Surrogate-model predictions

{"compound": "orthorhombic Cu2SnTe3(101)/tetragonal Gd2BiO2(001)", "method": "ML-estimated r2SCAN+rVV10", "work of separation per unit area [J m-2]": 1.6}
{"compound": "hexagonal Tl(10-11)/trigonal MgCl2(0001)", "method": "ML-estimated r2SCAN+rVV10", "remark": "this method failed a lab check: work of separation", "work of separation per unit area [J m-2]": 0.24}
{"compound": "Pm-3m MgAu(111) on P-3m1 Mg3Sb2(10-11)", "method": "ML-estimated r2SCAN+rVV10", "remark": "this method failed a lab check: work of separation", "work of separation per unit area [J m-2]": 1.23}
{"compound": "NiAl(110) in contact with HfGeO4(001) (scheelite structure)", "method": "ML-estimated r2SCAN+rVV10", "remark": "this method failed a lab check: a work of adhesion's change between two substrates", "interface separation energy [J m-2]": 1.24}
{"compound": "P63mc CuI(10-10) on P63/mmc InSe(0001)", "method": "ML-estimated r2SCAN+rVV10", "work of separation per unit area [J m-2]": 0.17}
{"compound": "tetragonal InGaP2(112) [zincblende (110)]/cubic CdS(110)", "method": "ML-estimated r2SCAN+rVV10", "work of separation per unit area [J m-2]": 1.41}
{"compound": "cubic TiTc(100)/tetragonal Cr5B3(112)", "method": "ML-estimated r2SCAN+rVV10", "work of separation per unit area [J m-2]": 5.71}
{"compound": "cubic HoS(100)/cubic KF(100)", "method": "ML-estimated r2SCAN+rVV10", "remark": "this method failed a lab check: work of separation", "work of separation per unit area [J m-2]": 0.81}
{"compound": "hexagonal Pt2Ge(10-10)/TiO2(101) [I41/amd]", "method": "ML-estimated r2SCAN+rVV10", "remark": "this method failed a lab check: work of separation", "work of separation per unit area [J m-2]": 0.73}
{"compound": "Fm-3m Ir(110) on Fd-3m Ge(111)", "method": "ML-estimated r2SCAN+rVV10", "remark": "this method failed a lab check: work of separation", "work of separation per unit area [J m-2]": 3.64}
{"compound": "Au(111) in contact with Ta2O5(111) (B-type pentoxide structure)", "method": "ML-estimated r2SCAN+rVV10", "remark": "this method failed a lab check: a work of adhesion's change between two substrates", "interface separation energy [J m-2]": 0.5}
{"compound": "tetragonal TiAl3(112)/rhombohedral CaCO3(10-14)", "method": "ML-estimated r2SCAN+rVV10", "remark": "this method failed a lab check: work of separation", "work of separation per unit area [J m-2]": 0.71}